Estimates for ideal, clean interfaces

| Crystal | Theory | Remark | Result |
|---|---|---|---|
| P63/mmc Pm(0001) on Fm-3m TaC(100) | estimated r2SCAN+rVV10 | - | ideal work of separation (W$_{sep}$) 2.6 J m⁻² |
| Zn(0001) on Sr2TiO4(001) (K2NiF4 structure) | estimated r2SCAN+rVV10 | this method failed a lab check: a work of adhesion's change between two substrates | separation work 0.8 J m⁻² |
| tetragonal MoSi$_{2}$(001)/monoclinic LuNbO$_{4}$(110) | estimated r2SCAN+rVV10 | this method failed a lab check: work of separation | ideal work of separation (W$_{sep}$) 1.3 J m⁻² |
| cubic Ag(111)/cubic LaBi(100) | estimated r2SCAN+rVV10 | - | ideal work of separation (W$_{sep}$) 1.3 J m⁻² |
| tetragonal RbN$_{3}$(001)/cubic YPtSb(100) | estimated r2SCAN+rVV10 | - | ideal work of separation (W$_{sep}$) 0.8 J m⁻² |
| cubic ThRh$_{3}$(100)/monoclinic Ca$_{3}$WO$_{6}$(001) | estimated r2SCAN+rVV10 | this method failed a lab check: work of separation | ideal work of separation (W$_{sep}$) 2.1 J m⁻² |
| tetragonal Ba$_{2}$ZrO$_{4}$(001)/cubic BaS(100) | estimated r2SCAN+rVV10 | - | ideal work of separation (W$_{sep}$) 0.4 J m⁻² |
| hexagonal Nb$_{2}$GaC(0001)/orthorhombic MoO$_{3}$(100) | estimated r2SCAN+rVV10 | this method failed a lab check: work of separation | ideal work of separation (W$_{sep}$) 3.9 J m⁻² |
| cubic LaNi$_{2}$(100)/monoclinic HfO$_{2}$(10$\bar{1}$) | estimated r2SCAN+rVV10 | this method failed a lab check: work of separation | ideal work of separation (W$_{sep}$) 1.9 J m⁻² |
| cubic YMg(110)/cubic BAs(110) | estimated r2SCAN+rVV10 | this method failed a lab check: work of separation | ideal work of separation (W$_{sep}$) 2.5 J m⁻² |
| hexagonal Cd(0001)/tetragonal TiAlN$_{2}$(001) [rock salt (100)] | estimated r2SCAN+rVV10 | - | ideal work of separation (W$_{sep}$) 1.2 J m⁻² |
| orthorhombic NiB(010)/hexagonal TaS$_{2}$(0001) | estimated r2SCAN+rVV10 | - | ideal work of separation (W$_{sep}$) 1.3 J m⁻² |
| monoclinic NbTe$_{2}$(10$\bar{1}$)/tetragonal SrWO$_{4}$(112) | estimated r2SCAN+rVV10 | this method failed a lab check: work of separation | ideal work of separation (W$_{sep}$) 0.4 J m⁻² |
| hexagonal AlTi$_{4}$N$_{3}$(0001)/orthorhombic ScAlN$_{2}$(100) [wurtzite (11-20)] | estimated r2SCAN+rVV10 | this method failed a lab check: work of separation | ideal work of separation (W$_{sep}$) 4 J m⁻² |
| Pnma Nb2C(100) on P4/mmm CuAu(110) | estimated r2SCAN+rVV10 | - | ideal work of separation (W$_{sep}$) 3.1 J m⁻² |
| R-3m RbNdS2(10-11) on P-3m1 CaI2(0001) | estimated r2SCAN+rVV10 | - | ideal work of separation (W$_{sep}$) 0.2 J m⁻² |
| film of Mg(0001) on PtSi(011) (MnP type) | estimated r2SCAN+rVV10 | this method has passed no lab check, and failed one on pairs that react | separation work 2 J m⁻² |
| cubic TmIn$_{3}$(110)/orthorhombic TiB(101) | estimated r2SCAN+rVV10 | - | ideal work of separation (W$_{sep}$) 3.2 J m⁻² |
| film of Ag(111) on RhSi(110) (FeSi type) | estimated r2SCAN+rVV10 | this method has passed no lab check, and failed one on pairs that react | separation work 2.2 J m⁻² |
| tetragonal TiH$_{2}$(112)/hexagonal Be(0001) | estimated r2SCAN+rVV10 | - | ideal work of separation (W$_{sep}$) 2.4 J m⁻² |
| hexagonal Ta$_{2}$GaC(0001)/tetragonal AgTcO$_{4}$(101) | estimated r2SCAN+rVV10 | this method failed a lab check: work of separation | ideal work of separation (W$_{sep}$) 3.9 J m⁻² |
| rhombohedral NiS(02$\bar{2}$1)/cubic ThO$_{2}$(111) | estimated r2SCAN+rVV10 | this method failed a lab check: work of separation | ideal work of separation (W$_{sep}$) 0.8 J m⁻² |
| cubic NdZn(110)/cubic MgSc$_{2}$S$_{4}$(110) | estimated r2SCAN+rVV10 | this method failed a lab check: work of separation | ideal work of separation (W$_{sep}$) 1.4 J m⁻² |
| P-3m1 Ag2F(10-10) on I4/m Nb4N5(100) | estimated r2SCAN+rVV10 | - | ideal work of separation (W$_{sep}$) 2.5 J m⁻² |